Formula & Symmetry & Case & Functional & Remark & (+/0) donor level above the valence band [eV] \\
\hline
triclinic Mg4Zn6Te5Se5 & P1, no. 1 & Ni substitutional on Zn (Ni_{Zn}) & ML-r2SCAN+rVV10 with HSE06 band edges & further charges may be stable & 0.15 \\
monoclinic sodium orthothioborate (Na3BS3) & P2_1/m, no. 11 & Na interstitial (Na_{i}) & ML-r2SCAN+rVV10 with HSE06 band edges & further charges may be stable & 2.97 \\
orthorhombic aluminium tetraoxycarbide (Al4CO4) & Cmc2_1, no. 36 & Y substitutional on Al (Y_{Al}) & ML-r2SCAN with HSE06 band edges & further charges may be stable & 1.01 \\
triclinic copper phosphide (CuP10) & P-1, no. 2 & Ge substitutional on P (Ge_{P}) & ML-HSE & further charges may be stable & 0.12 \\
orthorhombic Ag2HgGeTe3Se & P2_12_12_1, no. 19 & La substitutional on Hg (La_{Hg}) & ML-r2SCAN+rVV10 with HSE06 band edges & further charges may be stable & 0.61 \\
hexagonal germanium (Ge) & P6_3/mmc, no. 194 & H in an interstitial position (H_{i}) & ML-HSE & further charges may be stable & 0.26 \\
SrY2Se4 & Pnma & Y on Se's site & ML-HSE & further charges may be stable & 2.00 \\
monoclinic yttrium copper selenide (YCuSe2) & P2_1/c, no. 14 & Cu interstitial (Cu_{i}) & ML-DD-RSH-CAM & further charges may be stable & 2.05 \\
Li3Cd8VS12 & P-4 & Zn on Cd's site & ML-r2SCAN+rVV10 with HSE06 band edges & further charges may be stable & 0.11 \\
Ca3ZrGe3TeO14 & R-3m & Nb on Zr's site & ML-HSE & further charges may be stable & 3.48 \\
cubic zinc gallium oxide (ZnGa2O4) & Fd-3m, no. 227 & Cl substitutional on O (Cl_{O}) & ML-r2SCAN with HSE06 band edges & further charges may be stable & 4.40 \\
tetragonal lanthanum orthovanadate (LaVO4) & I4_1/a, no. 88 & La interstitial (La_{i}) & ML-HSE & further charges may be stable & 3.48 \\
orthorhombic AuCdPS4 & Pna2_1, no. 33 & Au vacancy (V_{Au}) & ML-r2SCAN with HSE06 band edges & further charges may be stable & 0.13 \\
monoclinic yttrium scandium indium selenide (YSc2In3Se6) & C2/m, no. 12 & Zr substitutional on Y (Zr_{Y}) & ML-DD-RSH-CAM & further charges may be stable & 0.33 \\
chalcopyrite GaAlP2 & - & antisite P on the Ga sublattice (P_{Ga}) & ML-DD-RSH-CAM & further charges may be stable & 1.52 \\
AlGa3N4 & Cm & Mg on Ga's site & ML-HSE & further charges may be stable & 0.01 \\
cubic indium aluminum antimonide (In3AlSb4) & P-43m, no. 215 & In interstitial (In_{i}) & ML-r2SCAN with HSE06 band edges & further charges may be stable & 0.84 \\
monoclinic gallium titanium oxide (Ga4TiO8) & C2/m, no. 12 & N substitutional on O (N_{O}) & ML-HSE & further charges may be stable & 1.14 \\
BaCdOTe & P63mc & Pr on Ba's site & ML-DD-RSH-CAM & further charges may be stable; 4f levels left out & 2.94 \\
tetragonal manganese uranium fluoride (Mn2UF8) & I4/mmm, no. 139 & F vacancy (V_{F}) & ML-HSE & further charges may be stable & 2.19 \\
tetragonal Li8N2S & I4_1md, no. 109 & Sb substitutional on N (Sb_{N}) & ML-HSE & further charges may be stable & 0.95 \\
monoclinic HfSnSi2O7 & C2, no. 5 & vanadium substitutional on Hf & ML-r2SCAN with HSE06 band edges & further charges may be stable & 0.71 \\
trigonal copper scandium gallium oxide (Cu2ScGaO4) & P-3m1, no. 164 & F substitutional on O (F_{O}) & ML-HSE & further charges may be stable & 2.44 \\
cubic Cs3SbSe3 & P2_13, no. 198 & antisite Cs on the Sb sublattice (Cs_{Sb}) & ML-r2SCAN+rVV10 with HSE06 band edges & further charges may be stable & 0.72 \\